* Y₅Si₄(201) surface (space group P4₁2₁2): ML-r2SCAN adsorption energy of OOH by r2SCAN 0.77 eV
* C₁₃H₁₂O₂S₂ (space group P1̄), H_C + C_H antisite pair, charge: 0: ML-r2SCAN energy to exchange two nearby atoms 0.86 eV